crystal; space group; theory; ε″ (interband, 5 eV)
Zn2Cr3Fe15Rh10; Cmmm; ML-r2SCAN meta-GGA; 7.19